Approximate values from a learned model for known or invented materials.

Compound	Symmetry	System	Theory	Surface formation energy [J/m2]
LaZn3As3	P63/mmc, hexagonal	(10-10) surface plane	ML-r²SCAN	0.57
Sc3WMo5	Imma, orthorhombic	(031) surface plane	ML-r²SCAN	2.50
Ca3Mg2Al9	Immm, orthorhombic	(112) surface plane	ML-GGA-PBEsol	0.94
Ba12SrCa3	P4/mmm, tetragonal	(111) surface plane	ML-r²SCAN	0.35
ZrPd6Ge	P4/mmm	(112) surface	ML-r2SCAN+rVV10	1.83
YMn3Co2	Cmmm	(111) surface	ML-r²SCAN	1.84
Mg4IrPt2	R-3m	(0001) surface	ML-r²SCAN	0.98
In2Mo3N6	P63/mcm, hexagonal	(10-13) surface plane	ML-r2SCAN+rVV10	1.78
Al3AsP2	P-4m2, tetragonal	(100) surface plane	ML-r2SCAN+rVV10	1.10
BaSr2Ni3Ag12	Cm, monoclinic	(001) surface plane	ML-r²SCAN	0.79
Zn2Ge4Te2Pt15	Pmmm	(110) surface	ML-r2SCAN+rVV10	1.37
Sr3PbSe3S	C2/c, monoclinic	(100) surface plane	ML-r2SCAN+rVV10	0.45